Estimated by a model fitted to DFT

According to estimated HSE06, the 1NN complex of a single Cl interstitial with one B atom in place of a host C atom in zinc-blende SiC (remark: shallow levels aren't counted) has a distance of the +1/0 level below the conduction band of 1.57 eV.
At the surrogate HSE06 level, the In-on-Zr substitution next to a single S atom replacing O in monoclinic ZrO2 (remark: shallow levels aren't counted) shows a +7/+5 transition level relative to the CBM (downward) of 4.97 eV.